These calculated values have been blurred a little, so none is exact

compound & system & theory & remark & 0/-2 level below the conduction band minimum [eV] \\
\hline
bulk hexagonal BN & Al atom occupying a B site paired with N at a B site & approximate HSE06 & some electrons of Al_B–N_B(-2) may be the host's own; the host may rearrange around Al_B–N_B(-2) & 0.07 \\